These calculated values have been blurred a little, so none is exact

approximate HSE06 predicts that the Sc_Hf-Ti_Hf complex in HfO2 (Pca21) has a 0/-1 level below the conduction band minimum of 4.84 eV. approximate HSE06 gives one Ti atom in place of a host Si atom as a nearest neighbour of a single Si atom replacing N in beta-Si3N4 (remark: some electrons of Si_N–Ti_Si(-3) may be the host's own; some electrons of Si_N–Ti_Si(-4) may be the host's own; Si_N–Ti_Si(-4) may not be converged) a E_C − ε(-3/-4) of 0.41 eV. approximate HSE06 gives Te on Sb's site next to a vacancy of Ga in zinc-blende GaSb a E_C − ε(0/-1) of 0.83 eV. approximate HSE06 gives the first-neighbour pair formed by an interstitial H atom and Ca substituting for Ga in wurtzite GaN a charge transition level (+1/0) below the conduction band minimum of 3.04 eV.